Values estimated by a neural network for real and hypothetical materials:

[ML-r²SCAN+rVV10 with HSE06 band edges] Pm-3m ThTe(110) on Fd-3m Bi2Sn2O7(110) (remark: this method failed a lab check): Schottky barrier Φn = 0.42 eV
[ML-r²SCAN+rVV10 with HSE06 band edges] Pm-3m HfRu (110) contact to I41/amd HfSiO4 (100) (remark: this method failed a lab check): Schottky barrier Φn = 2.23 eV
[ML-r²SCAN+rVV10 with HSE06 band edges] Pm-3m Ti3InN(100) on I41/amd ThCl4(101) (remark: this method failed a lab check): Schottky barrier Φn = 0.74 eV
[ML-r²SCAN+rVV10 with HSE06 band edges] Fd-3m MgCu2(110) on Fd-3m La2Hf2O7(110) (remark: this method failed a lab check): Schottky barrier Φn = 1.78 eV
[ML-r²SCAN+rVV10 with HSE06 band edges] Fm-3m Pd (100) contact to P4/nmm Ba2OTe (001) (remark: this method failed a lab check): Schottky barrier Φn = 0.49 eV
[ML-r²SCAN+rVV10 with HSE06 band edges] P63/mmc Nb2AlC (0001) contact to Ibam SnSe2 (110), coincidence cell 4 (remark: this method failed a lab check): Schottky barrier Φn = 0.53 eV
[ML-r²SCAN+rVV10 with HSE06 band edges] Fm-3m Co2FeSi (111) contact to R-3m KHoS2 (10-11) (remark: this method failed a lab check; 4f levels left out): Schottky barrier Φn = 0.64 eV
[ML-r²SCAN+rVV10 with HSE06 band edges] Pm-3n Nb3Pt (100) contact to P4mm BaTiO3 (110) (remark: this method failed a lab check): Schottky barrier Φn = -0.01 eV
[ML-r²SCAN+rVV10 with HSE06 band edges] Fm-3m Ag (100) contact to Pmn21 Ag3AsS4 (010) (remark: this method failed a lab check): Schottky barrier Φn = 0.48 eV
[ML-r²SCAN+rVV10 with HSE06 band edges] Fm-3m NdTe(100) on Fm-3m CdF2(111), fit 2 (remark: this method failed a lab check; 4f levels left out): Schottky barrier Φn = -0.04 eV
[ML-r²SCAN+rVV10 with HSE06 band edges] P4/mbm Mo3B2(201) on I23 Bi12GeO20(110) (remark: this method failed a lab check): Schottky barrier Φn = 1.18 eV
[ML-r²SCAN+rVV10 with HSE06 band edges] Fm-3m Co2FeAl (100) contact to I4/mmm Ca4Bi2O (001) (remark: this method failed a lab check): Schottky barrier Φn = 0.37 eV